ML estimates for possibly hypothetical materials:

(312) Cu4SnTeS4 surface (I-42m, tetragonal) | ML-DFT-r2SCAN | surface energy 0.39 J/m2
(11-23) HoMg2Cu9 surface (R-3m, rhombohedral) | ML-DFT-r2SCAN | surface energy 1.52 J/m2
molybdenum dinitride (MoN2) (Pnnm, orthorhombic), (101) surface | ML-DFT-r2SCAN | surface energy 1.48 J/m2
Y11Si4Mg9 (Cmmm), (110) surface | ML-DFT-r2SCAN | surface energy 1.07 J/m2